Predictions of a model fitted to DFT for possibly hypothetical materials (not simulated directly):

compound	method	remark	avg. CN of cations
Bi2O3–P2O5–TiO2–Nb2O5 glass (20.8 mol% Bi2O3, 20 mol% P2O5, 40 mol% TiO2, 19.2 mol% Nb2O5)	ML-r2SCAN+rVV10	a learned potential made the glass	5.19
ZrO2–HfO2–Y2O3 glass (48.6 mol% ZrO2, 38.4 mol% HfO2, 13 mol% Y2O3)	ML-r2SCAN+rVV10	a learned potential made the glass	6.50
TiO2–GeO2 glass (60 mol% TiO2, 40 mol% GeO2)	ML-r2SCAN+rVV10	a learned potential made the glass	4.94
TiO2–Nb2O5–SiO2 glass (82 mol% TiO2, 9.3 mol% Nb2O5, 8.7 mol% SiO2)	ML-r2SCAN+rVV10	a learned potential made the glass	5.47